Estimates for ideal, clean interfaces

We ran ML-predicted r2SCAN+rVV10 on a film of Pbcn Mo₂C(111) on P4/nmm LaSF(001) (remark: this method failed a lab check: work of separation) and found that its work of separation per unit area is 1.66 J/m2.
When a film of Pm3̄m TbZn(100) on Im3̄m Li(100) is calculated with ML-predicted r2SCAN+rVV10, the work of separation per unit area is 1.73 J/m2.